Estimates, from a fitted model

# ML-estimated band gap [eV]
BaTeW0.97Mo0.03O5F2 is 3.58
Ga0.45Sb1.55Se0.3 is 0.57
NaCdAlS3 is 3.39
Ga1.65Cu0.29Se2.71 is 1.84
Zn0.3Cd0.7Se (#216) is 1.89
BaPdI3.8Br0.2O12 (P1) is 2.04
HgBe0.3Sr0.7Te2 is 1.04
Ga5Si(SnS3)4 is 2.38
Mn3Ag6As2W3O21 is 2.27
Rb3Sm(SbS4)2 is 2.12
RbAl5S8 is 3.76
BaC3 is 2.99
WSe1.17Te0.83 is 1.21
Rb0.8Na0.2Cr5O8 is 2.44
KPPbO4 is 4.45
Rb2Sn3(AsS5)2 is 2.27
HoNb2BiO8 is 3.47
KInO2 is 3.81
InTe0.97Se0.03 is 0.40
ScAg(AsSe3)2 is 1.14
Y2.91Gd0.09WCl3O6 is 3.66
Cs0.8Tl1.2CdAu4S4 is 1.89
PrInS3 is 1.59
Ta2Se5Co is 0.30